Approximate values: calculated results with some random noise added.

If you need the dopant segregation energy (interface minus Si bulk) for the Si-on-Si0.75Ge0.25(001) heterojunction with Pb incorporated on an interfacial Ge or Si lattice site (1.66×10¹⁴ atoms/cm²) (remark: the alloy is an ordered stand-in), approximate r2SCAN meta-GGA gives 0.0 eV.
As for interstitial Cu at the In0.25Ga0.75As/GaAs(001) interface (1.56×10¹⁴ atoms/cm²), the interfacial segregation energy relative to bulk In0.25Ga0.75As with approximate HSE06 hybrid DFT comes out at about 0.14 eV.
For a system consisting of interstitial Br at the Si0.5Ge0.5/Ge(001) interface (0.78×10¹⁴ atoms/cm²) (remark: the alloy is an ordered stand-in), the approximate r2SCAN meta-GGA interfacial segregation energy relative to bulk Si0.5Ge0.5 is about 0.1 eV.
System: interstitial Cu at the Si0.5Ge0.5/Si(111) interface (1.95×10¹⁴ atoms/cm²) (remark: another sort of site lies lower; the alloy is an ordered stand-in); functional: approximate r2SCAN meta-GGA; interfacial segregation energy relative to bulk Si0.5Ge0.5: -0.36 eV.
For substitutional Ga on Ge or Si sites at the Ge/Si(001) interface (1.69×10¹⁴ atoms/cm²), approximate r2SCAN meta-GGA gives the dopant segregation energy (interface minus Ge bulk) as about 0.12 eV.
What does approximate r2SCAN meta-GGA give for the interfacial segregation energy relative to bulk InP of germanium sitting on gallium or indium sites where the In0.5Ga0.5As layer meets the underlying InP(001) (0.72×10¹⁴ atoms/cm²)? about -0.20 eV.
In this work, the interfacial segregation energy relative to bulk GaAs for iron sitting on gallium or indium sites where the In0.25Ga0.75As layer meets the underlying GaAs(001) (1.56×10¹⁴ atoms/cm²) at the approximate r2SCAN meta-GGA level is -0.1 eV.
With approximate HSE06 hybrid DFT, the dopant segregation energy (interface minus Ge bulk) for interstitial Cl at the GaAs/Ge(110) interface (1.46×10¹⁴ atoms/cm²) is about -0.4 eV.
Estimated interfacial segregation energy relative to bulk Si0.25Ge0.75 for zinc replacing germanium or silicon at the interface between the Ge layer and the Si0.25Ge0.75(001) substrate (1.59×10¹⁴ atoms/cm²) (remark: the alloy is an ordered stand-in) (approximate r2SCAN meta-GGA): about -0.2 eV.
System: substitutional Al on Ge or Si sites at the Si0.75Ge0.25/Si(001) interface (1.69×10¹⁴ atoms/cm²) (remark: the alloy is an ordered stand-in); functional: approximate HSE06 hybrid DFT; dopant segregation energy (interface minus Si bulk): about -0.18 eV.
The approximate r2SCAN meta-GGA value of the interfacial segregation energy relative to bulk GaAs for oxygen sitting on arsenic or phosphorus sites where the In0.5Ga0.5P layer meets the underlying GaAs(001) (1.56×10¹⁴ atoms/cm²) is -0.6 eV.
When interstitial Li at the GaAs/Ge(001) interface (0.78×10¹⁴ atoms/cm²) is treated with approximate r2SCAN meta-GGA, the interfacial segregation energy relative to bulk GaAs is -0.25 eV.
The approximate HSE06 hybrid DFT interfacial segregation energy relative to bulk Si0.5Ge0.5 for substitutional Se on Ge or Si sites at the Si0.5Ge0.5/Si(110) interface (1.19×10¹⁴ atoms/cm²) (remark: the alloy is an ordered stand-in) is 0.02 eV.
